According to ML-r²SCAN, a pair of Ca_Sn and Sn_Ca antisite defects in SnCa2O4 (Pc) (charge: 0) has an energy to exchange two nearby atoms of 1.70 eV. According to ML-HSE06, Sr0.55Si0.3Sc0.15O0.806N0.379 glass (remark: a learned potential made the glass) has a predicted gap with tail states of 3.20 eV. At the ML-r²SCAN+rVV10 level, MoB2Se4 (0001) (R-3m) shows an ionization energy of 5.16 eV. At the ML-r²SCAN level, NiP on 6H-SiC(0001) shows an interface energy of 1.61 J/m². At the ML-r²SCAN+rVV10 level, Ag5MnSbIBr7 (Pmmn) shows a bulk modulus of 32.7 GPa. At the ML-r²SCAN level, Cu2AlGe (P4/mmm) shows a formation energy of 0.07 eV per atom. At the ML-r²SCAN+rVV10 level, Zn3Be2SrSi6P12 (I-42m) shows a mean lattice thermal conductivity with one isotope of each element at 300 K by the Boltzmann equation in r2SCAN of 7.2 W/(m K). At the ML-r²SCAN+rVV10 level, (Ga2O3)0.739(HfO2)0.261 glass (remark: a learned potential made the glass) shows a density of 5.99 g/cm³. At the ML-r²SCAN level, the point defect V_As^{×} in LaAsS (I4/mmm) (under arsenic-rich conditions) shows a formation energy of 0.89 eV. At the ML-r²SCAN level, In2Pt3O9 (P-1) shows a static dielectric constant of 13.4. According to ML-r²SCAN+rVV10 with HSE06 band edges, the YTaO4(010) (M′-fergusonite structure)–Cu(111) interface has an electron barrier of 1.19 eV. At the ML-r²SCAN+rVV10 level, the point defect V_Y^{×} in AuYCaS3 (Cmcm) (under yttrium-rich conditions) shows a formation energy of 8.23 eV. According to ML-r²SCAN, IrLa (P321) has a formation energy of -0.71 eV per atom. At the ML-r²SCAN+U level, In3F8 (P21/c) shows a bulk modulus of 47.8 GPa. At the ML-r²SCAN level, Fe6MgO4N4 (C2/c) (temperature: 300) shows a mean lattice thermal conductivity with one isotope of each element at 300 K by the Boltzmann equation in r2SCAN of 12.3 W/(m K). At the ML-r²SCAN level, (Sn,Tc)Ox-inserted amorphous SiO2/HfO2 (inserted cations: 75% Sn, 25% Tc) (remark: a learned potential made the glass; this method failed a lab check; the HfO2 is largely crystalline) shows a threshold shift of -0.068 V. At the ML-r²SCAN+rVV10 level, hexagonal WN(0001) on hexagonal BN(0001) (remark: this method failed a lab check) shows a work of separation of 0.70 J/m². According to ML-r²SCAN+rVV10 with HSE06 band edges, the C-type Lu2O3(110)/cubic C(111) interface has a valence offset (film less substrate) of -1.01 eV. According to ML-r²SCAN with HSE06 band edges, the point defect V_S in Ca3SeS2 (P-3m1) (growth conditions most conducive to defect formation) (remark: further charges may be stable) has a formation energy with Fermi level in mid gap of -0.47 eV. According to ML-r²SCAN+U and HSE06, MoAsO4 (P21/c) has a static dielectric constant of 9.3. At the ML-r²SCAN+U level, the (011) surface of Cs2VO(As2O7) (P212121) (from the bulk band edges) shows an ionization energy of 5.54 eV. According to ML-r²SCAN, a neutral N vacancy in ScTi3N5 (P3m1) (N-rich) has a formation energy of 0.73 eV. According to an ML model of a learned potential, Ga8Si19Se73 glass has a density of 3.58 g/cm³. At the ML-r²SCAN on a learned potential's paths level, Al vacancy migration in ordered Al0.5Ga0.5P (P-4m2) (ion charge: 3, path: the easiest) shows a migration barrier of 1.87 eV. At the ML-r²SCAN with HSE06 band edges level, RhGa deposited on ZnS(110) (remark: this method failed a lab check) shows an electron barrier of 1.53 eV. According to ML-r²SCAN+U, a neutral O vacancy in Ca3CoO4 (C2/m) (O-rich) has a formation energy of 6.14 eV. At the ML-r²SCAN+rVV10 with HSE06 band edges level, Rh(001) on Ca-ended CaZrO3(010) (orthorhombic perovskite structure) shows an electron barrier of 2.33 eV. At the ML-r²SCAN level, the (10-12) surface of Sc4Ti2B2AsSe (P-6m2) shows a surface energy of 1.41 J/m². At the ML-r²SCAN+rVV10 level, C13H16N4O5 (Cc) shows an electron effective mass of 10.0 electron masses. At the ML-r²SCAN+rVV10 with HSE06 band edges level, the cubic MgRh2O4(110)/rhombohedral GeTe(11-20) interface shows a valence offset (film less substrate) of -1.46 eV. At the ML-r²SCAN+rVV10 with HSE06 band edges level, a monoclinic Pt6Si5(001) contact on cubic Li2S(111) (remark: this method failed a lab check) shows an electron barrier of 1.81 eV. According to ML-r²SCAN+rVV10, (ZrO2)0.7(SrO)0.22(SiO2)0.08 glass (remark: a learned potential made the glass) has a density of 4.95 g/cm³.